formula, space group, theory, refractive index at 589 nm (across c)
Li2MgMn2O6, R-3, ML-r2SCAN+U shifted to the HSE06 gap, 2.30
Rb3SiNO3F6, P6_3/mmc, ML-r2SCAN shifted to the HSE06 gap, 1.49
ZnTi4O9, P321, ML-r2SCAN shifted to the HSE06 gap, 2.41
Cd2GdTlF8, I422, ML-r2SCAN shifted to the HSE06 gap, 1.67